Machine-learning estimates, not calculations

{"compound": "zinc-blende AlAs", "space_group": "F-43m", "system": "S on As's site next to interstitial Na", "method": "surrogate DFT-HSE06", "remark": "shallow levels aren't counted", "(2+/0) defect level above the top of the valence band [eV]": 1.8}
{"compound": "hexagonal La₂O₃", "space_group": "P3̄m1, No. 164", "system": "Be-for-La substitution adjacent to a F interstitial defect", "method": "surrogate DFT-HSE06", "remark": "shallow levels aren't counted", "(2-/4-) defect level above the top of the valence band [eV]": 5.18}
{"compound": "monoclinic ZrO₂", "system": "Y-for-Zr substitution adjacent to a Cr interstitial defect", "method": "surrogate DFT-HSE06", "remark": "shallow levels aren't counted", "(1-/2-) defect level above the top of the valence band [eV]": 4.97}
{"compound": "h-BN", "space_group": "P63/mmc", "system": "Na on B's site next to Si on B's site", "method": "estimated DFT-HSE06", "remark": "shallow levels aren't counted", "(2-/3-) defect level above the top of the valence band [eV]": 5.09}
{"compound": "HfO2", "space_group": "Pca21", "system": "Lu on Hf's site next to a vacancy of Hf", "method": "ML-DFT-HSE06", "remark": "shallow levels aren't counted", "(1-/2-) defect level above the top of the valence band [eV]": 1.87}
{"compound": "diamond-cubic Ge", "space_group": "Fd-3m", "system": "P on Ge's site next to interstitial K", "method": "ML-predicted DFT-HSE06", "remark": "shallow levels aren't counted", "(2+/0) defect level above the top of the valence band [eV]": 0.54}
{"compound": "wurtzite GaN", "system": "N-on-Ga antisite defect adjacent to a H interstitial defect", "method": "ML-estimated DFT-HSE06", "remark": "shallow levels aren't counted", "(0/1-) defect level above the top of the valence band [eV]": 3.02}
{"compound": "zinc-blende CdTe", "space_group": "F4̄3m, No. 216", "system": "Cu interstitial defect adjacent to a H interstitial defect", "method": "ML-DFT-HSE06", "remark": "shallow levels aren't counted", "(2+/0) defect level above the top of the valence band [eV]": 0.87}
{"compound": "α-quartz SiO₂", "system": "Fe-for-Si substitution adjacent to a Fe interstitial defect", "method": "surrogate DFT-HSE06", "remark": "shallow levels aren't counted", "(1-/2-) defect level above the top of the valence band [eV]": 7.7}
{"compound": "zinc-blende SiGe", "space_group": "F4̄3m, No. 216", "system": "Ag-for-Si substitution adjacent to a S-for-Ge substitution, long-range-ordered alloy", "method": "ML-DFT-HSE06", "remark": "shallow levels aren't counted", "(1+/0) defect level above the top of the valence band [eV]": 0.32}
{"compound": "anatase TiO₂", "system": "Ga-for-Ti substitution adjacent to a K-for-Ti substitution", "method": "surrogate DFT-HSE06", "remark": "shallow levels aren't counted", "(0/1-) defect level above the top of the valence band [eV]": 1.25}
{"compound": "2H-WS₂", "space_group": "P6₃/mmc, No. 194", "system": "Nb-for-W substitution adjacent to a Ti-for-W substitution", "method": "ML-estimated DFT-HSE06", "remark": "shallow levels aren't counted", "(2-/3-) defect level above the top of the valence band [eV]": 1.25}
{"compound": "tetragonal SrTiO3", "space_group": "I4/mcm", "system": "C on Ti's site next to a vacancy of Ti", "method": "ML-predicted DFT-HSE06", "remark": "shallow levels aren't counted", "(0/4-) defect level above the top of the valence band [eV]": 1.22}
{"compound": "β-Ga₂O₃", "system": "N-for-O substitution adjacent to a Si-for-O substitution", "method": "ML-predicted DFT-HSE06", "remark": "shallow levels aren't counted", "(5+/4+) defect level above the top of the valence band [eV]": 0.81}
{"compound": "zircon (ZrSiO₄)", "system": "Mg-for-Si substitution adjacent to an Y-for-Zr substitution", "method": "ML-estimated DFT-HSE06", "remark": "shallow levels aren't counted", "(1+/0) defect level above the top of the valence band [eV]": 0.45}
{"compound": "HfSiO₄", "space_group": "I4₁/amd, No. 141", "system": "Mg-for-Si substitution adjacent to a Se-for-O substitution", "method": "ML-predicted DFT-HSE06", "remark": "shallow levels aren't counted", "(4+/2+) defect level above the top of the valence band [eV]": 0.86}